Estimated by a model fitted to DFT

GaN (P63mc), Au migration by the interstitial mechanism, wurtzite, charge -1 / ML-DFT (r2SCAN) / migration barrier: 0.85 eV
cubic C (#227), Sb_i diffusion, diamond-cubic, -1 charge state / surrogate DFT (r2SCAN) / migration barrier: 4.57 eV
bixbyite In2O3 (#206), niobium-aluminum pair (Nb_In–Al_In) / estimated hybrid DFT (HSE06) / binding energy Eb ((Al_In-Nb_In)[2+] formed from Al_In[0] + Nb_In[2+], energy released on pairing): 0.11 eV
monoclinic ZrO2, tungsten-silicon pair (W_Zr–Si_Zr) / ML-estimated hybrid DFT (HSE06) / binding energy Eb ((Si_Zr-W_Zr)[0] formed from Si_Zr[0] + W_Zr[0], energy released on pairing): 0.13 eV